* amorphous In54Zn19Ga17S10 oxide: ML-r2SCAN+rVV10 (remark: a learned potential made the glass) E-modulus 99 GPa
* thallium indium bromide (TlIn₂Br₃) (space group Cmcm, #63): ML-HSE predicted E_g 1.97 eV